Formula  Space group  Case  Theory  Remark  Result
monolayer TiS3 on As(0001)  -  -  ML-r2SCAN+rVV10  -  unrelaxed work of separation 0.32 J/m²
Bi3O4F  R-3m  -  ML-r²SCAN  -  hole mass 2.31 m_e
TlF3  Pnma  F vacancy defect  ML-HSE06  further charges may be stable  transition level above valence band (+1/0) 3.06 eV
SrAg3Bi2  C2/m  (001) surface  ML-r²SCAN  -  surface energy 0.48 J/m²